Surrogate-model predictions for materials that may not exist (not calculations).

With ML-DFT-r2SCAN, we obtain for Ni alloyed with Rh (T = 800 K) a ΔG<sub>seg</sub> at grain boundaries of -0.2 eV. With ML-DFT-r2SCAN, we obtain for MgSnRu<sub>6</sub>Pt<sub>5</sub> (space group I4mm) a ΔE<sub>f</sub> of -0.2 eV per atom. With ML-r2SCAN with HSE06 band edges, we obtain for PtSn<sub>4</sub>/diamond (110) (remark: this method failed a lab check) an n-type barrier height of 4.2 eV. Calculations on the In<sub>0.125</sub>Al<sub>0.8125</sub>Ga<sub>0.0625</sub>Sb/Ga<sub>0.375</sub>Al<sub>0.625</sub>Sb heterojunction on a (001) InAs substrate with ML-HSE06 + spin-orbit coupling (remark: this method failed a lab check) yield a conduction band offset ΔE<sub>c</sub> (positive if lower in In<sub>0.125</sub>Al<sub>0.8125</sub>Ga<sub>0.0625</sub>Sb) of 0.0 eV. Calculations on Ba<sub>3</sub>LaScS<sub>6</sub> (space group R-3c) with ML-DFT-HSE06 yield an ε<sub>inf</sub> of 5.2. Calculations on Ag on 4H-SiC(000-1) with ML-DFT-r2SCAN yield an interfacial energy γ of 2.1 J m-2. With ML-DFT-r2SCAN, we obtain for Na<sub>3</sub>SbS<sub>4</sub> (space group P-42<sub>1</sub>c) a r2SCAN high-frequency relative permittivity of 4.3. Calculations on the Al<sub>16</sub>AsP<sub>15</sub> (111) surface (space group Im-3m) with ML-DFT-r2SCAN yield a surface energy of 0.7 J m-2. Calculations on Al<sub>2</sub>O<sub>3</sub>-Ta<sub>2</sub>O<sub>5</sub>-MgO glass (36.1 mol% MgO and 25.4 mol% Ta<sub>2</sub>O<sub>5</sub>, balance Al<sub>2</sub>O<sub>3</sub>) with ML-r2SCAN+rVV10 (remark: a learned potential made the glass) yield an energy of formation ΔE<sub>f</sub> of -3.1 eV per atom. Calculations on SiO<sub>2</sub>-Ta<sub>2</sub>O<sub>5</sub>-Y<sub>2</sub>O<sub>3</sub> glass (20.8 mol% Ta<sub>2</sub>O<sub>5</sub> and 5 mol% Y<sub>2</sub>O<sub>3</sub>, balance SiO<sub>2</sub>) with ML-DFT-r2SCAN (remark: a learned potential made the glass) yield an estimated band gap E<sub>g</sub> including band-tail states of 4.0 eV. Calculations on a neutral O vacancy defect (VO) in GdSb<sub>3</sub>O<sub>9</sub> (space group R3m) (oxygen chemical potential at its upper limit) with ML-DFT-r2SCAN yield a defect formation enthalpy ΔH<sub>f</sub> of 3.2 eV. Calculations on the Ti<sub>3</sub>Si–alumina interface with ML-DFT-r2SCAN (remark: a learned potential made the glass; this method failed a lab check) yield an effective work function (EWF) of 3.7 eV. With ML-DFT-r2SCAN, we obtain for La2Ni4Sb3As (space group P-4m2) a bare plasma frequency ω<sub>pl</sub> of 3.5 eV. Calculations on B vacancy migration in MnB<sub>2</sub> (space group P6/mmm) (path: the easiest) with ML-r2SCAN on a learned potential's paths yield a diffusion barrier of 0.9 eV. With ML-HSE06 with spin-orbit coupling where it matters, averaged at 300 K, over all directions, we obtain for Gd<sub>7</sub>Al<sub>2</sub>InGa<sub>2</sub>N<sub>12</sub> (space group P2<sub>1</sub>3) an average effective mass of holes with the HSE06 hybrid functional of 1.6 m_0. With ML-DFT-r2SCAN, we obtain for H<sub>23</sub>C<sub>35</sub>O<sub>5</sub>F<sub>7</sub> (space group Ccce) (remark: without LO-TO splitting) a maximum zone-center phonon frequency (no LO-TO splitting) of 3309 cm^-1.